Surrogate-model predictions

estimated HSE06 predicts that the I_{O}–K_{Si} complex in quartz (SiO2) (P3221) (remark: shallow levels aren't counted) has a trap level E_t − E_v (0/+) of 2.19 eV.

ML-estimated HSE06 gives nitrogen diffusing interstitially in ordered ferroelectric Hf0.5Zr0.5O2 (q=+1) a migration barrier of 1.47 eV.

estimated HSE06 predicts that Cl on N's site next to F on N's site in h-BN (P63/mmc) (remark: shallow levels aren't counted) has a trap level E_t − E_v (+/2+) of 3.01 eV.

estimated HSE06 gives the N_{i}–Na_{i} complex in zinc-blende Si0.5Ge0.5 (ordered arrangement of the alloy atoms) (remark: shallow levels aren't counted) a trap level E_t − E_v (0/+) of 0.09 eV.

ML-predicted HSE06 gives the Mn_{Zr}–Nb_{Zr} complex in monoclinic ZrO2 (P21/c) a complex binding energy ((Mn_{Zr}–Nb_{Zr})^+ formed from Mn_{Zr}^0 + Nb_{Zr}^+, positive if bound) of 0.08 eV.

surrogate HSE06 gives zirconium diffusing interstitially in hexagonal La2O3 (q=+2) a migration barrier of 1.44 eV.

ML-predicted HSE06 predicts that the Al_{Hf}–Lu_{Hf} complex in monoclinic HfO2 (remark: shallow levels aren't counted) has a trap depth E_c − E_t (2-/0) of 4.26 eV.

ML-predicted HSE06 predicts that the F_{Si}–Ge_{Si} complex in beta-SiC has a complex binding energy ((F_{Si}–Ge_{Si})^- formed from F_{Si}^- + Ge_{Si}^0, positive if bound) of 0.27 eV.

surrogate r²SCAN predicts that W migration by the interstitial mechanism in Al2O3 (R-3c) (corundum, charge +3) has a migration barrier of 3.38 eV.

estimated HSE06 predicts that the Hf_{In}–Zr_{Ga} complex in CuAu-I ordered In0.5Ga0.5As (ordered arrangement of the alloy atoms) has a complex binding energy (E_F = E_v + E_g/2, positive if bound) of -0.21 eV.

ML-HSE06 gives the Zn_{Al}–Na_{i} complex in wurtzite AlN a complex binding energy (neutral pair from neutral constituents, positive if bound) of 5.56 eV.

surrogate HSE06 predicts that iodine diffusing interstitially in bulk 2H-MoS2 (q=+1) has a migration barrier of 0.75 eV.